Learned estimates of DFT results for known or invented materials (not first-principles results).

When Cs2TiZn2Se6 [Pmmm, no. 47] is calculated with ML-HSEsol, the εs is 9.3.

We ran ML-r2SCAN with HSE06 band edges on antisite N on the Ba sublattice in Ca2BaN2 [I4/mmm, no. 139] (in the growth limit that most favours this defect) (remark: further charges may be stable) and found that its defect formation energy at mid-gap is 3.03 eV.

When NaAl3Ge [P-3m1, no. 164] is calculated with ML-r²SCAN, the average linear thermal expansivity at room temperature is 19.8 10⁻⁶/K.

We ran ML-r²SCAN on the amorphous ZrO2–BaNb interface (remark: a learned potential made the glass) and found that its work per unit area to separate the interface without relaxation is 2.69 J/m^2.